Properties predicted by machine learning for materials that may not exist (not simulated directly):

[ML-r²SCAN, quasi-harmonic to first order] Sr2CuNi3O8 (P-1): αV/3 at room temperature (r2SCAN) = 8.0 ×10⁻⁶ K⁻¹
[ML-DFT-r2SCAN] Ru3Os on amorphous Al2O3 with 4.5 O/nm² between them (remark: a learned potential made the glass; this method failed a lab check): gate electrode EWF = 5.33 eV
[ML-r²SCAN+rVV10] Sr2SiS4 (Pnma), (010) surface, from the bulk band edges: ionization energy = 5.55 eV
[ML-DFT-r2SCAN] Si3Ir2O3 (R-3), (4-3-11) surface: surface energy γ = 1.42 J m-2
[ML-HSE06 + spin-orbit coupling] Al0.9375Ga0.0625As/GaAs0.8125P0.1875 heterojunction grown on GaAs(001) (remark: this method failed a lab check): band offset CBM(GaAs0.8125P0.1875) − CBM(Al0.9375Ga0.0625As) = -0.02 eV
[ML-HSE06 + spin-orbit coupling] GaAs/Al0.4375Ga0.5625As0.9375Sb0.0625 heterojunction grown on AlP0.75Sb0.25(001) (remark: this method failed a lab check): band offset CBM(Al0.4375Ga0.5625As0.9375Sb0.0625) − CBM(GaAs) = 0.30 eV
[ML-DFT-r2SCAN] PtIr6Mg4As6(211) slab (Im-3m, no. 229): workfunction = 4.33 eV
[ML-r²SCAN+rVV10] C10H6Br2S2 (P-1, no. 2): rigidity modulus = 5.4 GPa
[ML-DFT-r2SCAN] LaSr4B3O8 (P6_3/mmc, no. 194): predicted E_gap = 0.15 eV
[ML-r²SCAN and PBEsol+U] Ba2CdSe3 (Pnma): static εr = 13.6
[ML-r²SCAN with HSE06's shift] amorphous 46TiO2-40ZrO2-14HfO2 (mol%) (remark: a learned potential made the glass; this method failed a lab check): predicted optical band gap (Tauc) = 4.24 eV
[ML-r²SCAN with HSE06's shift] amorphous As14Te67Se19 (remark: a learned potential made the glass; this method failed a lab check): predicted optical band gap (Tauc) = 0.63 eV